These calculated values have been blurred a little, so none is exact

Within approximate r2SCAN, Hf interstitial migration in zinc-blende BAs (+2 charge state) is found to have a migration energy (E_m) for three-dimensional transport of 2.74 eV. Within approximate r2SCAN, Sn interstitial migration in zinc-blende ZnS (neutral) (remark: The lowest form's or the saddle's largest moves, in the smaller cell and then in HSE06, add up to over 0.8 Å, so HSE06's value is less sure) is found to have a migration energy (E_m) for three-dimensional transport of 0.65 eV. Within approximate r2SCAN, La interstitial migration in zircon-type ZrSiO4 (+3 charge state) (remark: In r2SCAN a form with the displaced host atom further from the guest, or the host further rearranged, lies up to 0.2 eV below the lowest compact form) is found to have a migration barrier height along [0 0 1] of 2.24 eV.